ML-r²SCAN predicts that hexagonal AlTi2C [P6_3/mmc] (remark: without LO-TO splitting) has a highest zone-center phonon frequency of 660 cm⁻¹.